Compound; Theory; Remark; Effective work function [eV]
crystalline Hf3Tl/a-ZrO2 interface; ML-r2SCAN meta-GGA; "a learned potential made the glass; this method failed a lab check"; 3.6
PtSn/a-Al2O3 interface, interfacial oxygen 2 nm⁻²; ML-r2SCAN meta-GGA; "a learned potential made the glass; this method failed a lab check"; 5.0